Estimated by a model fitted to DFT

- interface between Os(0001) and Li-ended LiAlO2(101): ML-r²SCAN+rVV10 (remark: this method failed a lab check: a work of adhesion's change between two substrates) work of separation 0.9 J/m²
- LiGa(100)/Rh(100) junction: ML-r²SCAN+rVV10 work of separation 3.8 J/m²
- InS(100)/CsF(100) junction: ML-r²SCAN+rVV10 work of separation 0.1 J/m²
- Cmcm TaB(111) on I-42d AgInSe2(110): ML-r²SCAN+rVV10 (remark: this method failed a lab check: work of separation) work of separation 1.7 J/m²
- Li2Te(111)/PbBr2(001) junction: ML-r²SCAN+rVV10 work of separation 0.4 J/m²
- CeO2(111)/Al4C3(0001) junction: ML-r²SCAN+rVV10 work of separation 1.1 J/m²
- Sr2NBr(10-14)/CsF(110) junction: ML-r²SCAN+rVV10 work of separation 0.5 J/m²
- BaAg2(112)/HoTl(110) junction: ML-r²SCAN+rVV10 work of separation 1.6 J/m²